Estimates, from a fitted model

Columns: ML-estimated formation enthalpy [eV per atom]; ML-estimated Debye temperature [K]; ML-estimated shear modulus [GPa]; ML-estimated thermal conductivity [W/(m K)]; ML-estimated incompressibility [GPa]
Fm-3m Rb2TeBr3.01Cl2.99 = -1.29 142 7.4 0.467 16
Ca4GeC2O10 = -2.67 463 34 1.79 80
Cs2KLuCl6 (cesium potassium lutetium chloride) (Fm-3m, #225) = -2.50 171 10 0.88 20
Sb1.8Bi0.2O3 = -1.42 257 25 1.43 38
Dy2Si2S7 = -1.53 288 25 1.46 53
P21/c Ca2PdO4 = -2.20 464 62 3.99 130
TeF2 (C2/m, #12) = -1.65 201 15 1.91 27
P3BrO7 = -2.11 335 20 2.63 28
Cs2RuF6 (cesium ruthenium fluoride) = -2.56 174 9 1.00 19
intermetallic RuCu = 0.17 392 90 47.8 210
Eu2Si3Pt8 = -0.95 233 64 10.1 160
KZnBr3 (potassium zinc bromide) = -1.53 145 7.0 0.58 14
intermetallic TaNb2 (P63/mmc, #194) = -0.03 260 46 34.6 180
Si2H4RuBrO8 = -1.76 368 22 2.82 37
Tl(AgS)2 = -0.19 145 13 4.18 39
KLuAsF9 = -3.13 223 12 1.35 22
IBr5 = -0.15 112 5.1 0.58 9
EuAgSF = -2.24 239 31 1.39 67
CeGa = -0.65 233 31 5.1 57
Ni0.821Li15.599Si4 = -0.25 508 24 3.92 33
Pd3S = -0.22 234 37 6.5 130
Tl3Sb2Cl9 = -1.02 142 8 0.427 18
intermetallic VMo7 = -0.07 450 120 120 250
Na6Cr2GeBr16 = -1.34 154 7.1 0.57 15
Mn0.72Co0.28PS3 = -0.63 257 19 3.85 34
CaP2 = -0.87 401 33 2.90 50
intermetallic LuMgCo2 = -0.21 295 45 21.5 90
intermetallic GdNi13 = -0.13 409 78 46.1 170
WO (tungsten monoxide) (Fm-3m, #225) = -1.02 382 120 28.1 290
Tl2LiYCl6 = -1.92 166 10 0.499 22
Mn8As (manganese arsenide) = -0.15 413 68 5.7 110
EuBr3 (europium(III) bromide) = -2.03 149 11 1.14 24